Machine-learning estimates for known or invented materials:

Compound & Symmetry & System & Method & Remark & Result \\
\hline
ZnAg12Cr3 & P4/mmm, tetragonal & diffusion of interstitial Ag, path: the easiest & ML-r²SCAN on a learned potential's paths & - & migration energy barrier 0.1 eV \\
amorphous ITO (In:Sn = 98:2) & - & - & ML-r2SCAN meta-GGA & a learned potential made the glass & low-frequency dielectric constant 16 \\
amorphous W49H21N30 at 2.117 g/cm³ & - & - & ML-r²SCAN+rVV10 & a learned potential made the glass & E_form 0.0 eV atom⁻¹ \\
NaSbO3/AgTaxNb1−xO3 (x = 0.25) grown on KTaO3(001) & - & - & an ML model of a dielectric-dependent hybrid+SOC & this method failed a lab check & conduction band offset E_c(second layer) − E_c(first layer) 0.8 eV \\
β-Al1.5Ga0.5O3/β-Ga2O3 on β-Al1.25Ga0.75O3(010) & - & - & an ML model of a dielectric-dependent hybrid+SOC & this method failed a lab check & valence band offset E_v(first layer) − E_v(second layer) -0.1 eV \\
BaSeS2 & P-421m & temperature: 300 & ML-r²SCAN+rVV10 & - & isotopically pure average lattice thermal conductivity at room temperature (r2SCAN, BTE) 1.9 W/m·K \\
caesium pertechnetate (CsTcO4) & I41/a, tetragonal & (001) slab & ML-r2SCAN meta-GGA & - & ionization potential (IP) 7.6 eV \\
B-type pentoxide-structured Ta2O5(110)/Au(001) interface & - & - & ML-r²SCAN+rVV10 with HSE06 band edges & - & Schottky barrier Φ_n 2.5 eV \\
amorphous antimony-tellurium-sulfur (63 at.% Sb, 33 at.% Te and 4 at.% S) & - & - & ML-r²SCAN+D3 & a learned potential made the glass & predicted E_g excluding tail states 0.9 eV \\
Ti2GePtC3O & R3, rhombohedral & - & ML-r2SCAN meta-GGA & - & electrical resistivity at 300 K 51 μΩ cm \\
PtCa2O4 & P21/c, monoclinic & O interstitial & ML-r²SCAN with HSE06 band edges & further charges may be stable & ε(+1/0) − E_v 0.4 eV \\
two-layer CrAgAs2Se6 & - & - & ML-r²SCAN+rVV10 & this method failed a lab check & work of separation 0.30 J m⁻² \\
Ga3In3Al6Sb8As4 & P-1, triclinic & antisite Sb on the Al sublattice & ML-r²SCAN+rVV10 with HSE06 band edges & further charges may be stable & ε(+1/0) − E_v 0.7 eV \\
Al9Mn3Y2 & C2/c, monoclinic & (11-1) slab & ML-r2SCAN meta-GGA & - & workfunction 4.0 eV \\
a-Nb0.9Sm0.1O1.75N0.44/4H-SiC stack & - & - & ML-r²SCAN with hybrid band edges & a learned potential made the glass; this method failed a lab check; 4f levels left out & conduction band offset (CBO, barrier for electrons) -0.6 eV \\
amorphous Fe68Ca21B11 oxide & - & - & ML-r²SCAN+rVV10 & a learned potential made the glass & Young's modulus (Y) 82 GPa \\
LuOs2Ge2 & I4/mmm & - & ML-r²SCAN, quasi-harmonic to first order & - & average linear CTE at room temperature (r2SCAN) 8 ppm/°C \\
amorphous Si63Sr34Fe3 oxynitride with 14% N & - & - & ML-r²SCAN+rVV10 & a learned potential made the glass & density ρ 3.4 g/cm^3 \\
film of LaIr2 on Ge(110) & - & - & ML-r2SCAN meta-GGA & - & energy per unit interface area 0.1 J m⁻² \\
Zn0.9375Cd0.0625S0.375Te0.625/AlAs1−xPx (x = 0.6875) grown on Al0.6875Ga0.3125As(001) & - & - & ML-HSE06+SOC & this method failed a lab check & conduction band offset E_c(second layer) − E_c(first layer) -0.4 eV \\
amorphous germanium-silicon-arsenic-tellurium (8 at.% Ge, 5 at.% Si, 5 at.% As and 82 at.% Te) & - & - & ML-r²SCAN+D3 & a learned potential made the glass & E_form 0.1 eV atom⁻¹ \\
Mg4Th2TeAs2Se3 & P42/nnm, tetragonal & - & ML-HSE06 hybrid DFT & - & predicted bandgap energy 0.0 eV \\
iron-cobalt-zirconium-boron glass (34 at.% Fe, 19 at.% Co, 12 at.% Zr and 35 at.% B) & - & - & ML-r2SCAN meta-GGA & a learned potential made the glass; the modulus is about 15% above a fully relaxed glass's & Young's modulus (Y) 192 GPa \\
amorphous Si21.5B12Al2.9O59.7N3.8 & - & - & ML-r²SCAN+rVV10 & a learned potential made the glass & E_form -2.7 eV atom⁻¹ \\